Machine-learning estimates, not calculations

Task: estimate the ML-predicted r2SCAN+rVV10 result for Cmcm Sr2Ta2O7(010) on Pnma LaFeO3(100).
Answer: work of separation (WoS) 1.2 J/m^2

Task: estimate the ML-predicted r2SCAN+rVV10 result for P6/mmm BaAg5(0001) on P6/mmm NdGa2(10-11).
Answer: work of separation (WoS) 1.8 J/m^2

Task: estimate the ML-predicted r2SCAN+rVV10 result for Bi(0001) on Ta2Si(112) (CuAl2 structure) (remark: this method has passed no lab check, and failed one on pairs that react).
Answer: interfacial cleavage energy 1.34 J/m^2

Q: What does ML-predicted r2SCAN+rVV10 give for Pm-3m CoAl(110) on P4/mmm Sr2Nb5O9(001)?
A: The work of separation (WoS) is 1.96 J/m^2.

Q: What does ML-predicted r2SCAN+rVV10 give for C2/m AlNbO4(001) on R-3m Sr2NI(0001)?
A: The work of separation (WoS) is 0.18 J/m^2.

Q: What does ML-predicted r2SCAN+rVV10 give for P-3m1 SrZn2As2(10-11) on P-3m1 Nd2O2Se(01-11)?
A: The work of separation (WoS) is 0.83 J/m^2.

Task: estimate the ML-predicted r2SCAN+rVV10 result for R-3m KLaS2(10-14) on Fd-3m Ge(100).
Answer: work of separation (WoS) 0.73 J/m^2

Q: What does ML-predicted r2SCAN+rVV10 give for tetragonal BaSe3(100) deposited on rhombohedral KLaS2(10-11)?
A: The work of separation (WoS) is 0.8 J/m^2.

Q: What does ML-predicted r2SCAN+rVV10 give for tetragonal ZnSnP2(110) deposited on orthorhombic PbZrO3(100)?
A: The work of separation (WoS) is 0.79 J/m^2.

Q: What does ML-predicted r2SCAN+rVV10 give for hexagonal Hf2S(10-12) deposited on tetragonal Hf3Si2(100)?
A: The work of separation (WoS) is 3.37 J/m^2.

Task: estimate the ML-predicted r2SCAN+rVV10 result for rhombohedral KNdTe2(10-14) deposited on orthorhombic Ba2ZnAs2(010).
Answer: work of separation (WoS) 0.64 J/m^2

Task: estimate the ML-predicted r2SCAN+rVV10 result for Fm-3m NaCl(100) on R-3m NaN3(01-12).
Answer: work of separation (WoS) 0.24 J/m^2

Q: What does ML-predicted r2SCAN+rVV10 give for the WSi2(110)/CoAl(110) interface (remark: this method has passed no lab check, and failed one on pairs that react)?
A: The interfacial cleavage energy is 4.11 J/m^2.

Q: What does ML-predicted r2SCAN+rVV10 give for cubic SrTl(110) deposited on α-Pt2Si(101)?
A: The work of separation (WoS) is 2.37 J/m^2.

Task: estimate the ML-predicted r2SCAN+rVV10 result for Pu2C3-type Y2C3(110) deposited on tetragonal ZnSnP2(110) (remark: this method failed a lab check: work of separation).
Answer: work of separation (WoS) 2.3 J/m^2

Q: What does ML-predicted r2SCAN+rVV10 give for monoclinic Pt3Si(110) deposited on L12 NbRh3(110)?
A: The work of separation (WoS) is 4.41 J/m^2.